# Values estimated by a neural network for materials that may not exist (not simulated directly)

- C2/m TaTe2(20-1) on Fm-3m CaS(100): ML-r2SCAN+rVV10 with HSE06 band edges (remark: this method failed a lab check) Schottky barrier Φ_n 2.66 eV
- P63/mmc Pt2B(0001) on R-3m KPrO2(10-14): ML-r2SCAN+rVV10 with HSE06 band edges (remark: this method failed a lab check; 4f levels left out) Schottky barrier Φ_n 2.53 eV
- TiGe2 (111) [Fddd] contact on ScF3 (110) [Pm-3m]: ML-r2SCAN+rVV10 with HSE06 band edges (remark: this method failed a lab check) Schottky barrier Φ_n 2.08 eV
- Ti2AlC (0001) [P63/mmc] contact on SrAl4O7 (001) [C2/c]: ML-r2SCAN+rVV10 with HSE06 band edges (remark: this method failed a lab check) Schottky barrier Φ_n 1.07 eV
- SrPd5 (10-10) [P6/mmm] contact on AlN (10-10) [P63mc]: ML-r2SCAN+rVV10 with HSE06 band edges (remark: this method failed a lab check) Schottky barrier Φ_n 3.47 eV
- TiSi2 (010) [Cmcm] contact on BaAl2Te4 (100) [P4/nbm]: ML-r2SCAN+rVV10 with HSE06 band edges (remark: this method failed a lab check) Schottky barrier Φ_n 0.45 eV
- MgAg (100) [Pm-3m] contact on C (110) [Fd-3m]: ML-r2SCAN+rVV10 with HSE06 band edges (remark: this method failed a lab check) Schottky barrier Φ_n 4.14 eV
- Ta2C (0001) [P-3m1] contact on Na2Se (110) [Fm-3m], fit 3: ML-r2SCAN+rVV10 with HSE06 band edges (remark: this method failed a lab check) Schottky barrier Φ_n -0.06 eV
- Ti (0001) [P63/mmc] contact on Ba2PdF6 (100) [Cmce]: ML-r2SCAN+rVV10 with HSE06 band edges (remark: this method failed a lab check) Schottky barrier Φ_n 1.06 eV
- NiSi2 (111) [Fm-3m] contact on CaS (100) [Fm-3m]: ML-r2SCAN+rVV10 with HSE06 band edges (remark: this method failed a lab check) Schottky barrier Φ_n 1.13 eV
- Pm-3n W(100) on Fm-3m Mg2Si(111): ML-r2SCAN+rVV10 with HSE06 band edges (remark: this method failed a lab check) Schottky barrier Φ_n 0.05 eV
- NbN (100) [Fm-3m] contact on Mg3NF3 (100) [Pm-3m]: ML-r2SCAN+rVV10 with HSE06 band edges (remark: this method failed a lab check) Schottky barrier Φ_n 1.82 eV
- Co2Si (001) [Pnma] contact on Bi2Te3 (0001) [R-3m]: ML-r2SCAN+rVV10 with HSE06 band edges (remark: this method failed a lab check) Schottky barrier Φ_n -0.59 eV
- Imm2 Cu2SnTe3(010) on C2/c BiO2(100): ML-r2SCAN+rVV10 with HSE06 band edges (remark: this method failed a lab check) Schottky barrier Φ_n 0.43 eV
- Al (100) [Fm-3m] contact on PbTe (110) [Fm-3m]: ML-r2SCAN+rVV10 with HSE06 band edges (remark: this method failed a lab check) Schottky barrier Φ_n -0.32 eV
- LaB6 (111) [Pm-3m] contact on BaWO4 (001) [I41/a]: ML-r2SCAN+rVV10 with HSE06 band edges (remark: this method failed a lab check) Schottky barrier Φ_n 1.35 eV